Machine-learning estimates, not calculations

baddeleyite-type HfO2, As_Hf-Re_Hf complex
functional: ML-predicted HSE06
remark: shallow levels aren't counted
ε(+2/0) referenced to the valence band edge: 3.06 eV